Estimates, from a fitted model

# ML-estimated lattice constant a [Å]; ML-estimated bulk modulus [GPa]; ML-estimated formation energy [eV/atom]; ML-estimated Debye temperature [K]; ML-estimated mean atomic volume [Å³]
Ge3IrN (space group #221) is 4.658 160 -0.06 317 14.85
Sn2Fe2Ce (space group #139) is 4.281 79 -0.34 253 20.6
Fe1.01Te0.18Se0.82 (space group #129) is 3.809 33 -0.32 202 19.89
Ti4Sb2N (space group Fd-3m) is 8.47 130 -0.99 333 16.26
MnNaKS2 (space group #139) is 4.716 30 -1.30 259 24.0
Ni10MgP3 (space group #164) is 7.99 180 -0.48 399 11.42
GdPSe (space group I4/mmm) is 4.662 80 -1.58 292 21.8
Co2Na4Ag2O5 (space group #136) is 5.766 61 -1.23 301 14.89
Nd5C19B6 (space group P6/mmm) is 5.197 120 -0.23 445 11.49
CuCr0.6Ti1.4S4 (space group Fd-3m) is 10.37 100 -1.11 358 17.65
InMgZr (space group #190) is 6.82 79 -0.34 306 22.0
La3GeN (space group #221) is 5.010 75 -1.10 252 25.1
V2.1Mn0.9Si (space group #223) is 5.832 190 -0.47 567 12.57
Li2PtAs (space group F-43m) is 6.045 100 -0.73 253 13.68
SrCr2Rb2O8 (space group #166) is 5.896 40 -2.27 285 16.20
O4Pt (space group #229) is 5.424 66 -0.21 303 12.24
TlEuSe2 (space group #166) is 4.288 42 -1.38 160 28.7
V3CoS6 (space group R-3) is 6.75 80 -1.00 391 15.96
NbCrHo2O7 (space group #227) is 7.98 180 -3.33 485 11.84
Ni4Ca3Ge4 (space group #217) is 6.269 80 -0.56 329 18.21
CaSnHg (space group P63/mmc) is 4.897 47 -0.52 211 25.9
PtSn2(CP)6 (space group P-3) is 8.36 27 0.36 254 19.34
Co7.2Fe1.8S8 (space group #225) is 8.46 110 -0.51 410 14.62
Mn2LaVO6 (space group R3c) is 6.72 110 -2.72 398 12.43
MnIn2BaO5 (space group #127) is 7.99 130 -2.21 348 13.85
Ag3Si (space group #194) is 5.096 100 0.04 248 16.31
Rb1.73N0.27H0.48TeCl6 (space group #225) is 11.64 14 -1.18 155 28.3